{"formula": "LaPO4", "sg": "I41/a, tetragonal", "case": "(112)-oriented surface", "xc": "ML-DFT (r2SCAN)", "occupied surface-state energy referenced to the valence band top [eV]": 0.366}
{"formula": "SrGeP2", "sg": "C2/c", "xc": "ML-r2SCAN + SOC", "conduction-band spin-splitting coefficient α [eV Å]": 0.0000}
{"formula": "Zn2Sr13", "sg": "P-1, triclinic", "xc": "ML-DFT (r2SCAN)", "magnetization M [μB per atom]": 0.025}
{"formula": "Cu3MnSb4", "sg": "P2/m, monoclinic", "xc": "ML-r2SCAN+rVV10", "ferromagnetic stabilization energy relative to the lowest competing magnetic order [meV per magnetic atom]": -7}
{"formula": "AuPtPdZr", "sg": "I-4m2, tetragonal", "xc": "ML-DFT (r2SCAN)", "mean sound velocity v_m [km/s]": 2.57}
{"formula": "Al5Ag4CuBa2", "sg": "Amm2, orthorhombic", "xc": "ML-DFT (r2SCAN)", "cohesive energy of the solid [eV/atom]": 3.41}
{"formula": "YErCo2Ag4", "sg": "P-43m", "xc": "ML-DFT (r2SCAN)", "volume-specific absorption cross-section σ_abs/V of a small sphere in H₂O (700–1350 nm) [μm²/μm³]": 5.09}
{"formula": "Ir2Ga2Ti", "sg": "Immm, orthorhombic", "xc": "ML-DFT (r2SCAN)", "interband contribution to ε_2 at 0.5 eV": 34.6}
{"formula": "In2Ni21P6", "sg": "Fm-3m, cubic", "xc": "ML-DFT (r2SCAN)", "K/μ": 3.15}
{"formula": "La2SeSF2", "sg": "P4mm, tetragonal", "case": "T = 300 K", "xc": "ML-DFT (r2SCAN)", "heat-capacity-weighted mean anharmonic linewidth relative to frequency (%)": 2.32}
{"formula": "Ni7Sr9O21", "sg": "P1, triclinic", "xc": "ML-r2SCAN+U shifted to the HSE06 gap", "double refraction at long wavelengths": 0.180}
{"formula": "Mo4MgH6S12O4", "sg": "P21/m, monoclinic", "xc": "ML-r2SCAN+rVV10 shifted to the HSE06 gap", "direct absorption edge (α = 1 μm⁻¹) [eV]": 2.43}